Estimates, from a fitted model

For each compound: ML-estimated fundamental gap [electronvolts]; ML-estimated bulk modulus B [gigapascals]
Sr2MnCo3Te3O13 is 2.6 74
Ag2Cd4In2Sb2Te11 is 0.8 34.6
antimony pentasulfide is 1.9 18.3
Ag2S0.08Se0.92 (space group P212121) is 0.34 65
Gd2P4S16Sr3 is 3.3 39.1
Cs2ZnSn3S8 is 2.8 21.7
HfInTe3 is 0.38 27.2
Co5Se26Sn9Tl6 is 1.2 26.3
EuSO is 1.7 91
Na2CuSiSe4 is 2.2 32.8
RbEuGeS4 is 1.7 26.5
Co3CsO6Sn2 (space group C2/c) is 1.9 52
Cs2SnCl5.65Br0.35 is 4.3 10.4
Ag3PSe4 is 1.6 40.3
Sn0.8Ge0.2AsBS4 is 2.2 17.9
Ga3ISe3 is 2.1 27.0
GaPrSe3 is 1.7 58
As2S2.82Se0.18 is 2.3 15.4
CrCuH2 is 1.2 111
GeRbSmTe4 is 1.1 18.2
FeLa3O6 is 3.1 124
Ti0.94Mn0.06O2 is 3.0 208
CeErS2.8Te0.2 is 1.5 79
O0.7S1.3W (space group P63/mmc) is 2.0 75